# ML estimates for possibly hypothetical materials

When In0.8125Ga0.1875As0.9375P0.0625/CdSSe (Se fraction 0.375) (substrate: InP0.9375Sb0.0625(110)) is calculated with ML-HSE06 + SOC (remark: this method failed a lab check), the conduction band step from In0.8125Ga0.1875As0.9375P0.0625 to CdS0.625Se0.375 is 0.13 eV.
We ran ML-r2SCAN on SrCa3Si10O6N12 (P1, No. 1) and found that its ΔEf is -1.98 eV/atom.
We ran ML-r2SCAN on a (100) slab of milotaite (PdSbSe) and found that its ΔE_O* (r2SCAN) is 1.44 eV.
When glassy Ga0.61Sn0.23Hf0.08Si0.08Ox is calculated with ML-r2SCAN+rVV10 (remark: a learned potential made the glass), the elastic modulus (E) is 121 GPa.